Machine-learning estimates for materials that may not exist (not simulated directly)

[ML-r2SCAN+rVV10 with HSE06 band edges] SiC(110) [F-43m]/ε-GaSe(0001): hole barrier from the film into the substrate = -0.9 eV
[ML-r2SCAN+rVV10] Im-3m W(100) on Fm-3m CaS(100) (remark: this method failed a lab check): work of separation (WoS) = 1.5 J/m2
[ML-r²SCAN] Cu2GeO5 in P21/m: formation energy = -1.0 eV atom⁻¹
[ML-HSE] PbInPaO5 in P3121, (10-10) surface, from the bulk band edges: ionisation energy = 6.4 eV